Approximate values from a learned model for known or invented materials (not simulated directly)

With ML-r2SCAN+rVV10 with HSE06 band edges, we obtain for R-3m CdCl2(0001) on R-3m Ba3Nb2O8(0001) a valence band discontinuity ΔEv (positive if higher in CdCl2) of -3.19 eV.
Calculations on ilmenite-type CaSnO3(0001)/Al2TiO5(010) with ML-r2SCAN+rVV10 with HSE06 band edges yield a valence band discontinuity ΔEv (positive if higher in CaSnO3) of 2.55 eV.